Properties predicted by machine learning for real and hypothetical materials

Formula; Symmetry; Method; B0 [GPa]
KAc12InGe3Te11; P-3m1; ML-r2SCAN+rVV10; 43.2
Mn6 O19 Sc1 V6; I222, orthorhombic; ML-r2SCAN+U; 167
Co2 Mo2 Sb1 Se6; Amm2, orthorhombic; ML-r2SCAN meta-GGA; 57
Lu4 Ni1 Se3; P2/c, monoclinic; ML-r2SCAN meta-GGA; 73
Ca2PdSn3; Im-3m; ML-r2SCAN meta-GGA; 57
Ge5N6; Cmmm; ML-r2SCAN meta-GGA; 178
Al1 Na1; P6/mmm, hexagonal; ML-r2SCAN meta-GGA; 25.1
As3 Ni1 Pd3 S5; R3, rhombohedral; ML-r2SCAN meta-GGA; 103
Ga1 Hf1 O5 Sc1; P21/m, monoclinic; ML-r2SCAN meta-GGA; 166
Mg1 Mn1 O6 Sb1; P-6m2, hexagonal; ML-r2SCAN+U; 148
Heusler NdAg2In; -; ML-r2SCAN meta-GGA; 79
Cu2SiS3; P31; ML-r2SCAN meta-GGA; 88
As2 Zr1; Pnma, orthorhombic; ML-r2SCAN meta-GGA; 116
Co1 Fe2 Ga4 Rh7 Y2; R3, rhombohedral; ML-r2SCAN meta-GGA; 162
Eu3 Ga4 Ni4; I-43m, cubic; ML-r2SCAN meta-GGA; 85
Ga1 Rh2 V1; Fm-3m, cubic; ML-r2SCAN meta-GGA; 227
Ba2ZnBiHf; R-3m; ML-r2SCAN+rVV10; 28.2
Ag4 Zn3 Zr1; P4/mmm, tetragonal; ML-r2SCAN meta-GGA; 107
NaGeTe2; R-3m; ML-r2SCAN meta-GGA; 32.6
C9 Mo1 Nb8; I4/mmm, tetragonal; ML-r2SCAN meta-GGA; 314
CuInSn2SiN4; R3m; ML-r2SCAN+rVV10; 99
Ag2 Pt1 Y8; C2/m, monoclinic; ML-r2SCAN meta-GGA; 57
O7 Ra1 S2 Sr2; Pm-3m, cubic; ML-r2SCAN+rVV10; 79
Sc2(NH2)F5; C2; ML-r2SCAN meta-GGA; 39.1
As4 S2 Se6 Si1; P1, triclinic; ML-r2SCAN meta-GGA; 12.2
Ba2 La1 Mn2 O10 Ti2; P4/mmm, tetragonal; ML-r2SCAN+U; 162
F15 O1 Sn6 Ta1; Cc, monoclinic; ML-r2SCAN meta-GGA; 18.0
Hf1 Ru4 Sc2 Ta1; P4/mmm, tetragonal; ML-DFT (PBEsol); 204
Al7 O16 Ru1; P1, triclinic; ML-r2SCAN meta-GGA; 240
C2 Ca1 Co2 Lu1; P-4m2, tetragonal; ML-r2SCAN meta-GGA; 118
TmCrGe; Imma; ML-r2SCAN meta-GGA; 86
Hf20Si12B; P2/m; ML-r2SCAN meta-GGA; 151